Approximate values: calculated results with some random noise added.

The approximate r2SCAN meta-GGA trap level E_t − E_v (0/-) for a silicon dopant on a zirconium site complexed with a niobium dopant on a zirconium site in monoclinic ZrO2 is about 4.02 eV.
For a zinc dopant on a gallium site complexed with a carbon dopant on an oxygen site in beta-Ga2O3, the trap level E_t − E_v (0/-) expected from approximate r2SCAN meta-GGA is about 1.8 eV.
Approximate PBE0 predicts the trap level E_t − E_v (+/0) for a magnesium dopant on a boron site in cubic BN (F-43m) to be 0.5 eV.
Using approximate PBE0, we find that the trap level E_t − E_v (0/2-) for Ca on Zr's site next to Ge on Zr's site in monoclinic ZrO2 (P21/c) (remark: the host may rearrange around Ca_Zr–Ge_Zr(0)) is 2.0 eV.
If you need the trap level E_t − E_v (0/-) for a nitrogen dopant on an oxygen site complexed with a gallium dopant on an aluminum site in theta-Al2O3, approximate HSE06 hybrid DFT gives about 2.78 eV.
According to approximate r2SCAN meta-GGA, the trap level E_t − E_v (7+/5+) for interstitial hydrogen complexed with a carbon dopant on an oxygen site in m-HfO2 (remark: C_O–H_i(+7) may not be converged; C_O–H_i(+5) may not be converged) equals about 0.5 eV.
Checked the approximate HSE06 hybrid DFT trap level E_t − E_v (+/0) for a scandium dopant on a hafnium site complexed with a lanthanum dopant on a zirconium site in monoclinic HfZrO4 (Pc, an ordered alloy) (remark: the host may rearrange around La_Zr–Sc_Hf(+1)) and got 0.58 eV.
Question: For silicon on the hafnium site complexed with a nitrogen dopant on an oxygen site in tetragonal HfSiO4 (I41/amd), what is the trap level E_t − E_v (0/-) in approximate r2SCAN meta-GGA? Answer: 2.0 eV.
The trap level E_t − E_v (+/0) for an aluminum monovacancy complexed with a silicon dopant on an aluminum site in alpha-Al2O3 (R-3c) (remark: Si_Al–v_Al can rearrange into a lower defect), according to approximate r2SCAN meta-GGA, is about 0.76 eV.
Based on approximate r2SCAN meta-GGA, the trap level E_t − E_v (0/-) for Ta on Hf's site next to Y on Hf's site in monoclinic HfO2 (P21/c) is estimated at about 4.10 eV.
As for a fluorine dopant on an oxygen site in α-quartz SiO2, the trap level E_t − E_v (+/-) with approximate PBE0 comes out at about 5.56 eV.
Evaluating the trap level E_t − E_v (2+/+) for an aluminum monovacancy complexed with a silicon dopant on an aluminum site in rhombohedral LaAlO3 (R-3c) (remark: the host may rearrange around Si_Al–v_Al(+2); the host may rearrange around Si_Al–v_Al(+1)) with approximate PBE0 gives about 0.95 eV.
